Properties predicted by machine learning for known or invented materials (not first-principles results).

According to ML-r²SCAN+rVV10, amorphous Sn10Si9.3Hf9Zn7.5O64.2 (remark: a learned potential made the glass) has a density (d) of 6.02 g/cm^3.
At the ML-r²SCAN+rVV10 level, HgAu4Te3 in I-43m shows a formation energy from the elements of 0.06 eV per atom.
According to ML-HSE, LaPO4(010) surface in C2/c (from the bulk band edges) has a valence band maximum below the vacuum level of 8.29 eV.
According to ML-HSE06 + spin-orbit coupling, In0.3125Ga0.6875As/In0.4375Ga0.5625As0.8125P0.1875 on InP(001) (remark: this method failed a lab check) has a conduction band step from In0.3125Ga0.6875As to In0.4375Ga0.5625As0.8125P0.1875 of 0.08 eV.
At the ML-r²SCAN level, Zn3In10Te3Se16S7(001) surface in P-1 shows a valence band maximum below the vacuum level of 5.71 eV.
At the ML-r²SCAN level, LaVSn2 in I4/mmm shows a formation energy from the elements of -0.50 eV per atom.
According to ML-r²SCAN+rVV10, Sc4PCd2(023) surface in Cmcm has a work function φ of 3.57 eV.
At the ML-r²SCAN level, Ta2TiZn2Hg2O11 in P2 shows an εs of 34.1.
At the ML-HSE level, F on Te's site in Ge3TeSe2 in P3m1 (remark: further charges may be stable) shows a (0/-1) acceptor level above the valence band of 0.41 eV.
At the ML-r²SCAN+rVV10 with HSE06 band edges level, I4/mcm FeSn2(100) on R3m KBrO3(11-20) (remark: this method failed a lab check) shows an electron Schottky barrier of 1.54 eV.
According to ML-HSE06 + spin-orbit coupling, the MgS1−xTex (x = 0.0625)/AlxGa1−xAs (x = 0.375) interface, pseudomorphic on GaAs(001) (remark: this method failed a lab check) has a valence band step from Al0.375Ga0.625As to MgS0.9375Te0.0625 of -1.68 eV.
At the ML-r²SCAN level, Pt2ZrO6 in Pmn2_1 shows a K0 of 228 GPa.